Machine-learning estimates, not calculations

Pd20Te7(11-20) [R-3] deposited on Ta5Si3(211) [I4/mcm]; ML-predicted r2SCAN+rVV10; work of interfacial separation 3.8 J m-2
Na(100) [Im-3m] deposited on Co2B(110) [I4/mcm]; ML-predicted r2SCAN+rVV10; work of interfacial separation 1.8 J m-2
TaB(111) [Cmcm] deposited on In(110) [I4/mmm]; ML-predicted r2SCAN+rVV10; work of interfacial separation 2.4 J m-2
YSi2(001) [I41/amd] deposited on InN(10-10) [P63mc]; ML-predicted r2SCAN+rVV10 (remark: this method failed a lab check: work of separation); work of interfacial separation 1.9 J m-2